Machine-learning estimates, not calculations

When CaF2(110) (Fm-3m) with a TmIn3(110) (Pm-3m) overlayer is calculated with ML-estimated r2SCAN+rVV10 (remark: this method failed a lab check: work of separation), the separation work is 0.78 J/m2.
When P4/mmm TiAl(101) on P4mm BaTiO3(110) is calculated with ML-estimated r2SCAN+rVV10 (remark: this method failed a lab check: work of separation), the separation work is 2.07 J/m2.
When the Sb(0001)–Ti-terminated CaTiO3(010) (orthorhombic perovskite type) interface is calculated with ML-estimated r2SCAN+rVV10 (remark: this method failed a lab check: a work of adhesion's change between two substrates), the ideal work of separation (W_sep) is 0.36 J/m2.
When Ba2MgWO6(111) (Fm-3m) with a NiSi2(111) (Fm-3m) overlayer is calculated with ML-estimated r2SCAN+rVV10 (remark: this method failed a lab check: work of separation), the separation work is 1.31 J/m2.